# Predictions of a model fitted to DFT

ML-r2SCAN+rVV10 gives CaSrO2 in Pm-3n, no. 223 an effective mass of a hole (m*h) of 1.1 m_0.
ML-DFT (r2SCAN) predicts that Cu2BiF11 in I4/mcm, no. 140 has an effective mass of a hole (m*h) of 2.3 m_0.
ML-DFT (r2SCAN) gives NbTaBaO6 in P-31c, no. 163 an effective mass of a hole (m*h) of 1.9 m_0.
ML-r2SCAN+rVV10 predicts that AuNaBr6 in C2/m, no. 12 has an effective mass of a hole (m*h) of 1.7 m_0.
ML-DFT (r2SCAN) predicts that Y3O4F in Cc, no. 9 has an effective mass of a hole (m*h) of 4 m_0.
ML-DFT (r2SCAN) gives ZrGe4O10 in P-1, no. 2 an effective mass of a hole (m*h) of 2.1 m_0.
ML-r2SCAN+rVV10 predicts that C14H13N3O3 in F222, no. 22 has an effective mass of a hole (m*h) of 9 m_0.
ML-DFT (r2SCAN) gives YVRh2Sb2 in Pmn21 an effective mass of a hole (m*h) of 1.1 m_0.
ML-r2SCAN+rVV10 gives C10H14N2O6S2 in P21/c, no. 14 an effective mass of a hole (m*h) of 7 m_0.
ML-r2SCAN+rVV10 predicts that Cs4HClF2 in P2/m, no. 10 has an effective mass of a hole (m*h) of 7 m_0.
ML-r2SCAN+rVV10 gives Si18H18O4 in P-1, no. 2 an effective mass of a hole (m*h) of 1.6 m_0.
ML-DFT (r2SCAN) predicts that BaZrY2O6 in I4/m, no. 87 has an effective mass of a hole (m*h) of 2.2 m_0.
ML-r2SCAN+rVV10 gives NaKCs2Te2 in Ibam, no. 72 an effective mass of a hole (m*h) of 2.5 m_0.
ML-DFT (r2SCAN) predicts that Zr2HfLa3N3O6 in Pnma, no. 62 has an effective mass of a hole (m*h) of 1.0 m_0.
ML-DFT (r2SCAN) predicts that Sr2SbTmO6 in R3m, no. 160 has an effective mass of a hole (m*h) of 2.3 m_0.
ML-r2SCAN+rVV10 predicts that K5NbS4F2 in Amm2 has an effective mass of a hole (m*h) of 4 m_0.